# ML estimates for known or invented materials

Task: estimate the ML-r²SCAN result for Cd2Os(CN)6 (P-31m, No. 162) (at 300 K).
Answer: κph 1.89 W/m·K

Q: What does ML-r2SCAN+rVV10 shifted to the HSE06 gap give for C8H5CrNO3 (P21/c)?
A: The direct optical absorption onset E_onset at 1 μm⁻¹ is 3.63 eV.

Q: What does ML-r²SCAN give for RbPF6 (R-3, No. 148)?
A: The vibrational Helmholtz free energy at 298 K is 28 meV atom⁻¹.

Task: estimate the ML-r²SCAN result for HfTiTa14 (Cmmm).
Answer: largest intraband plasma frequency 6.71 eV